crystal	symmetry	system	method	remark	result
non-crystalline As–Se–S (49 at.% As, 6 at.% Se and 45 at.% S)	-	-	ML-HSE	a learned potential made the glass	estimated gap without tail states 2.4 eV
Cu15TiMo8O32	No. 2	neutral O vacancy, O-rich growth conditions	ML-r²SCAN	-	formation energy 3.8 eV
amorphous SiO2/HfO2 with an oxide layer of 75% Li and 25% Mo	-	-	ML-r²SCAN	a learned potential made the glass; this method failed a lab check; the HfO2 is largely crystalline	threshold shift -0.87 V
Fm-3m Ag(111) on Pna21 CdP2(100)	-	-	ML-r2SCAN+rVV10	this method failed a lab check	work of separation 1.1 J/m²